cubic SrS(100) covered by cubic BaTe(100) by ML-r2SCAN+rVV10 (remark: this method failed a lab check) → work of interfacial separation 0.52 J m⁻²
GaAs0.8125Sb0.1875/GaAs on InP(001) by ML-HSE06 + SOC (remark: this method failed a lab check) → VBM of GaAs0.8125Sb0.1875 relative to GaAs 0.11 eV
FeCuPI in C2/c, No. 15 by ML-r2SCAN+rVV10 → estimated band gap 0.00 eV
C13H16CaNO2 in C2/c, No. 15 by ML-r2SCAN+rVV10 → electron effective mass m* 6.4 m_e
amorphous Sb15Te70Se15 by ML-HSE06 (remark: a learned potential made the glass) → estimated bandgap energy with band tails omitted 1.15 eV
Y3Sb5O12 in I-43m, No. 217, (110) face by ML-RPBE → Ead of H using RPBE -0.24 eV
R3c BiFeO3(11-20) on I-42m Zr3GeO8(001) by ML-r2SCAN+rVV10 with HSE06 band edges → VBM of BiFeO3 relative to Zr3GeO8 1.10 eV
MgS0.8125Se0.1875/In0.3125Al0.5Ga0.1875P on AlP0.6875Sb0.3125(001) by ML-HSE06 + SOC (remark: this method failed a lab check) → VBM of MgS0.8125Se0.1875 relative to In0.3125Al0.5Ga0.1875P -1.66 eV
Ag3GeB3Sb2S10 in R-3m, (0001) surface, from the bulk band edges by ML-HSE06 → VBM depth below vacuum 5.75 eV
VN on top of ZnO(0001) by ML-r2SCAN → γ_int -0.84 J m⁻²
Mo(Tc) alloy at 700 K by ML-r2SCAN → free energy change per solute atom on segregation from the bulk to grain boundaries -0.36 eV
amorphous Sb88Mg8Ti4 oxide by an ML model of a learned potential → density ρ 4.34 g/cm^3